# A fitted model's guesses for known or invented materials (not calculations)

- MgxZn1−xO (x = 0.25)/Mg0.0625Cd0.0625Zn0.875O, (10−10) orientation, at the in-plane lattice constant of GaN: ML-HSE06 + SOC estimated band gap of Mg0.0625Cd0.0625Zn0.875O 2.44 eV